# Approximate values from a learned model for known or invented materials (not first-principles results)

According to ML-RPBE, a (201) slab of Sc-Ti-Co compound Sc5TiCo6 [Cmmm] has an oxygen adsorption energy calculated with the RPBE functional of -2.38 eV.
According to ML-r²SCAN, LaSi2 in contact with In2AsP (110) has a γ_int of -0.25 J m-2.